Surrogate-model predictions

cubic ScPtSb(110) with a trigonal bismuth phosphate (10-10) overlayer was studied in ML-estimated r²SCAN+rVV10, where its ideal work of separation (W_sep) equals 1.59 J m⁻². Within ML-estimated r²SCAN+rVV10, Fm-3m Cu(111) on I41md NbP(101) is found to have an ideal work of separation (W_sep) of 3 J m⁻².